Surrogate-model predictions

[ML-estimated r2SCAN+rVV10] Ni3P(110) [I-4] with an YNi2(111) [Fd-3m] overlayer: work of separation (WoS) = 3.15 J m⁻²
[ML-estimated r2SCAN+rVV10] Fd-3m ZrW2(110) on Fm-3m ThO2(110) (remark: this method failed a lab check: work of separation): work of separation (WoS) = 2.09 J m⁻²
[ML-estimated r2SCAN+rVV10] CsCl(110) [Pm-3m] with a WO3(001) [P4/nmm] overlayer: work of separation (WoS) = 0.21 J m⁻²
[ML-estimated r2SCAN+rVV10] BaZrO3(100) [Pm-3m] with a RuSi(100) [P213] overlayer: work of separation (WoS) = 1.58 J m⁻²
[ML-estimated r2SCAN+rVV10] I4/mmm SnF4(001) on Pm-3m Na3OCl(100): work of separation (WoS) = 0.66 J m⁻²
[ML-estimated r2SCAN+rVV10] HfTe2(0001) [P-3m1] with a CoAl(110) [Pm-3m] overlayer: work of separation (WoS) = 0.82 J m⁻²
[ML-estimated r2SCAN+rVV10] Hf(10-11) [P63/mmc] with an Ag(111) [Fm-3m] overlayer: work of separation (WoS) = 3.01 J m⁻²
[ML-estimated r2SCAN+rVV10] P-3m1 BaMg2P2(0001) on P-3m1 TiS2(0001): work of separation (WoS) = 0.72 J m⁻²
[ML-estimated r2SCAN+rVV10] RhSi(100) [P213] with an Au(100) [Fm-3m] overlayer: work of separation (WoS) = 2.5 J m⁻²
[ML-estimated r2SCAN+rVV10] LaScO3(100) [Pnma] with a MoO3(100) [Pnma] overlayer: work of separation (WoS) = 0.61 J m⁻²
[ML-estimated r2SCAN+rVV10] Im-3m Cs(110) on P3121 AlPO4(0001) (remark: this method failed a lab check: work of separation): work of separation (WoS) = 1.2 J m⁻²
[ML-estimated r2SCAN+rVV10] Nb(110) coating on Ti-terminated Mn5Si3-type Ti5Si3(10−11) (remark: this method has passed no lab check, and failed one on pairs that react): interfacial cleavage energy = 4 J m⁻²